# Machine-learning estimates for real and hypothetical materials (not calculations)

compound	space group	theory	result
barium lithium selenide BaLi₂Se₂	I4/mmm	ML-DFT (r2SCAN)	m*_DOS (electrons) 0.7 m₀
lithium indium phosphide Li₃In₂P₃	Cmcm	ML-r2SCAN+rVV10	predicted band gap with SOC 1.3 eV
NbI₂Br₂	Immm	ML-HSE06+D3	predicted smallest valence-to-conduction band separation at the same k-point 1.8 eV
silver tantalum oxide AgTa₃O₈	Ibam	ML-hybrid DFT (HSE06)	sub-bandgap reflectance 0.15
tin cadmium telluride Sn₃CdTe₄	Cmmm	ML-r2SCAN+rVV10	ratio of bulk modulus to shear modulus 1.9
ZrNb₂Te₂S₄	R3m	ML-r2SCAN+rVV10	average sound velocity 2.3 km/s
PPrO₄	Cmmm	ML-DFT (r2SCAN)	average sound velocity 3.9 km/s
ScVZn₈Co₂Ni₅	R-3m	ML-DFT (r2SCAN)	maximum Drude plasma frequency 2.9 eV
Hf₃Zr₄Tl₂B₅N₂	P-3m1	ML-DFT (r2SCAN)	visible light transmittance of a 10 nm film 25 %
potassium lead scandium oxide KPb₂ScO₆	C2/c	ML-hybrid DFT (HSE06)	sub-bandgap reflectance 0.11
SrRhGe₂Si	I4mm	ML-DFT (r2SCAN)	imaginary dielectric function ε_2 (interband only) at 5 eV 7.8
Ag₄CdSi₂S₇	Cc	ML-DFT (r2SCAN)	max. piezo charge constant d (shear mode) 23 pC/N
InMo₂O₇F	P2/c	ML-DFT (r2SCAN)	predicted volumetric deformation potential of the energy gap -1.2 eV
scandium chromium molybdenum oxide Sc₄Cr₅MoO₂₄	P2₁2₁2	ML-r2SCAN+rVV10 shifted to the HSE06 gap	long-wavelength Δn 0.03
calcium tin antimonide CaSnSb₂	I-42d	ML-r2SCAN+rVV10	max. phononic bandgap width 10 cm^-1
PdSi2S6	C2	ML-hybrid DFT (HSE06)	sub-bandgap reflectance 0.22
intermetallic Mg₄PdZn₂Ga	R-3m	ML-DFT (r2SCAN)	unscreened free-electron (Drude) plasma energy 7.1 eV
barium aluminum selenide BaAl₂Se₄	I422	ML-r2SCAN+rVV10	predicted hydrostatic deformation potential of the lowest direct gap (dE/d ln V) 0.0 eV
intermetallic Cr₂HgZn₆	P6/mmm	ML-DFT (r2SCAN)	single-crystal elastic constant C13 52 GPa
rhodium gallium oxide Rh₃GaO₈	R-3m	ML-r2SCAN+rVV10	Fermi-surface rms average of v_F 1.2 ×10⁵ m/s
intermetallic Rh₂PdCa₃	P4/mmm	ML-DFT (r2SCAN)	average sound velocity 2.5 km/s
Ca10La5Ni6Pd3	C2	ML-DFT (r2SCAN)	color coordinate L* 78
Mn₉H₁₁NO₅Se	P2₁	ML-r2SCAN+rVV10	c-axis hole effective mass 8 m₀
BAsO₄	Cmmm	ML-DFT (r2SCAN)	⟨ω_ph⟩ 573 cm^-1